crystal	symmetry	case	method	remark	result
GaHf₃C₂	P6₃/mmc	-	ML-r2SCAN, quasi-harmonic to first order	-	average linear CTE at 300 K (r2SCAN) 6.6 ppm/K
Ag₅Sc₂F₁₂	C2/m	at 300 K	ML-r2SCAN	-	phonon thermal conductivity of the isotopically pure crystal 0.96 W m⁻¹ K⁻¹
In₀.₆₂₅Al₀.₀₆₂₅Ga₀.₃₁₂₅As/AlAs₀.₅Sb₀.₅, pseudomorphic on InP(001)	-	-	ML-HSE06 + SOC	this method failed a lab check	ΔE_c (second layer relative to the first layer) 0.90 eV
AlAu2	Cmcm	-	ML-r2SCAN	-	bulk modulus K 139 GPa
YbAlO₃	Pnma	(001) facet	ML-r2SCAN	-	ionization energy 5.77 eV
Zr₃Al₂Ge₃SbRu₃	P6₃/mmc	-	ML-HSE06	-	predicted energy gap 0.00 eV
RaTe2F10	C2/c	interstitial F, in the growth that favours it most	ML-r2SCAN+rVV10 with HSE06 band edges	further charges may be stable	defect formation energy at mid-gap 0.47 eV
GeSn3Se8	P-4	-	ML-r2SCAN+rVV10, quasi-harmonic to first order	-	average linear CTE at 300 K (r2SCAN) 10.9 ppm/K
Ni₂GaGe₃	P4̄m2	(210) facet	ML-r2SCAN+rVV10	-	surface formation energy 1.35 J m-2
MgS₀.₁₂₅Se₀.₀₆₂₅Te₀.₈₁₂₅/Cd₀.₃₁₂₅Mg₀.₆₈₇₅Te, pseudomorphic on CdTe(001)	-	-	ML-HSE06 + SOC	this method failed a lab check	ΔE_v (first layer relative to the second layer) -0.19 eV
MgFe3Al2	P-3m1	(01-12) surface	ML-r2SCAN	-	E_vac − E_F 4.19 eV
film of cubic BP(110) on rhombohedral InSe(0001)	-	-	ML-r2SCAN+rVV10 with HSE06 band edges	-	ΔE_v (film relative to the substrate) -0.29 eV
NaTl3Se4	Pnnm	-	ML-r2SCAN+rVV10	-	electron effective mass 0.39 mₑ
tetragonal Ti₅Te₄(110)/trigonal Si₃N₄(101̄0) stack	-	-	ML-r2SCAN+rVV10 with HSE06 band edges	this method failed a lab check	Schottky barrier Φ_n 3.59 eV
Ti₃NiPd₃W₄Au₂	P3m1	-	ML-r2SCAN	-	bulk modulus K 213 GPa
Zn₃CdIn₄Fe₂Te₁₂	P1̄	point defect Sm_Cd	ML-r2SCAN+rVV10 with HSE06 band edges	further charges may be stable; 4f levels left out	(+1/0) charge transition level above the VBM 1.33 eV
Ti₅Si₃O	P6₃/mcm	-	ML-r2SCAN	-	intraband plasma frequency 2.62 eV
Lu₂Zn₆Hg₃O₁₂	P2₁/m	(101) facet	ML-r2SCAN	-	ionization energy 5.74 eV
RhIn on Ge(111)	-	-	ML-r2SCAN	-	specific interface energy γ_i 0.48 J m-2
amorphous Ta41In32Ge27 oxide	-	-	ML-r2SCAN	a learned potential made the glass	dielectric constant κ (static) 14.2
VCO₃	R3̄c	(101̄4) facet	ML-r2SCAN	-	ionization energy 4.20 eV
Ca₆Ga₃Sn₂GeN₉	Cc	-	ML-r2SCAN	-	directionally averaged lattice thermal conductivity κ_l at 300 K for a monoisotopic composition (Peierls–Boltzmann equation, r2SCAN) 3.3 W m⁻¹ K⁻¹
cubic LuMg(110) grown on tetragonal Mo₅Ge₃(110)	-	-	ML-r2SCAN+rVV10	this method failed a lab check	W_sep 3.19 J m-2
BeCu on Ge(001)	-	-	ML-r2SCAN with HSE06 band edges	this method failed a lab check	Schottky barrier Φ_n 0.59 eV
BeAl₄CuAgSe₈	P1̄	(112) facet	ML-r2SCAN	-	ionization energy 5.58 eV
ZnInAlO₄	Cmcm	-	ML-r2SCAN	-	enthalpy of formation -2.25 eV/atom
Ru on ZnO(0001)	-	-	ML-r2SCAN	-	specific interface energy γ_i 2.61 J m-2
amorphous Ti49Y29Si22 oxide	-	-	an ML model of a learned potential	-	density 4.18 g/cm^3
AlInGeTe₄	Pmc2₁	-	ML-HSE06+D3	-	predicted energy gap 0.79 eV
Li7Zr2O9	Cm	(001) surface, from the bulk band edges	ML-r2SCAN	-	ionization energy 4.91 eV
LaAuO₃	R3̄c	point defect Au_La	ML-r2SCAN with HSE06 band edges	further charges may be stable	(0/−1) charge transition level above the VBM 1.17 eV
C₇H₄I₄FGaO	P2₁/m	-	ML-r2SCAN+rVV10	-	electron effective mass 2.59 mₑ